Output of a DFT surrogate for real and hypothetical materials

Formula; Symmetry; Theory; Formation energy [eV atom⁻¹]
ZnAg6Sn3Br18Cl2; R-3; ML-r2SCAN+rVV10; -0.66
DyCo2Ni4P3; P4mm; ML-DFT (r2SCAN); -0.74